Surrogate-model predictions

crystal & functional & remark & work of separation [J/m²] \\
\hline
Cs₂TeCl₆(110) covered by NdCd(110) & ML-predicted r²SCAN+rVV10 & this method failed a lab check: work of separation & 1.54 \\
Nb₃Te(100) covered by Ti₃AlN(100) & ML-predicted r²SCAN+rVV10 & - & 3.15 \\
BaSnO₃(100) covered by Co₂MnAl(110) & ML-predicted r²SCAN+rVV10 & this method failed a lab check: work of separation & 2.51 \\
ZrIr₃(100) covered by V₃B₂(201) & ML-predicted r²SCAN+rVV10 & - & 5.83 \\
R-3m RbLaS2(0001) on Fm-3m RbI(110) & ML-predicted r²SCAN+rVV10 & - & 0.29 \\
ZnCN₂(110) covered by TiNiSn(110) & ML-predicted r²SCAN+rVV10 & - & 1.31 \\
Tm₂O₃(110) covered by tetragonal ZrO₂(100) & ML-predicted r²SCAN+rVV10 & - & 2.97 \\
Fm-3m Co2MnSn(111) on P21/c Ba2Bi2O5(10-1) & ML-predicted r²SCAN+rVV10 & this method failed a lab check: work of separation & 1.7 \\
MgF₂(100) covered by Nb₂AlC(101̄0) & ML-predicted r²SCAN+rVV10 & this method failed a lab check: work of separation & 0.65 \\
Na(110)–TiAl-terminated Ti₃AlN(001) interface & ML-predicted r²SCAN+rVV10 & this method has passed no lab check, and failed one on pairs that react & 1.04 \\
CuAlS₂(110) covered by SnTe(110) & ML-predicted r²SCAN+rVV10 & - & 0.4 \\
tetragonal YSi₂(103) covered by LiZn(111) & ML-predicted r²SCAN+rVV10 & - & 1.39 \\